# Properties predicted by machine learning for materials that may not exist (not first-principles results)

[ML-r2SCAN] hexagonal CrV3N4 in P-6m2, No. 187: Drude plasma frequency = 2.9 eV
[ML-r2SCAN] monoclinic La6ScGa2 in C2/m, No. 12: Drude plasma frequency = 2.3 eV
[ML-r2SCAN] tetragonal ZrScZn2 in P4/mmm, No. 123: Drude plasma frequency = 3.5 eV
[ML-r²SCAN+rVV10] trigonal Ba3Sr2Sc2Au4 in P-3m1, No. 164: Drude plasma frequency = 2.1 eV
[ML-r2SCAN] MgTiIn2AgPd in I-42m: unscreened plasma frequency ω_p from the r²SCAN functional = 2.7 eV
[ML-r2SCAN] rhombohedral Sr2NiRuV6 in R3m, No. 160: Drude plasma frequency = 2.0 eV
[ML-r2SCAN] trigonal Na6Hf2U3WN12 in P3_121, No. 152: Drude plasma frequency = 0.7 eV
[ML-r²SCAN+rVV10] Ac2Y2SbPH2 in P2/m: Drude plasma frequency = 2.5 eV
[ML-r2SCAN] Sc2TiTe in R3m: Drude plasma frequency = 1.8 eV
[ML-r2SCAN] tetragonal La2FeRh4In3 in P-4m2, No. 115: Drude plasma frequency = 2.4 eV
[ML-r2SCAN] hexagonal Sc4BiGeC2 in P-6m2, No. 187: Drude plasma frequency = 4.6 eV
[ML-r2SCAN] tetragonal ZrPd7Ge2 in I4/mmm, No. 139: Drude plasma frequency = 3.8 eV